# ML estimates for real and hypothetical materials (not first-principles results)

We ran ML-HSE06 with spin–orbit coupling on the AlSb/MgS1−xSex (x = 0.75) heterojunction on a (001) ZnTe substrate (remark: this method failed a lab check) and found that its conduction-band offset (second layer minus the first layer) is -0.3 eV.